LaAuIn3 [I4mm]
functional: ML-DFT (r2SCAN)
C44: 33.3 GPa

CeLa3Li3S8 [Pna2_1]
functional: ML-r²SCAN+rVV10 shifted to the HSE06 gap
index of refraction at 589 nm: 2.74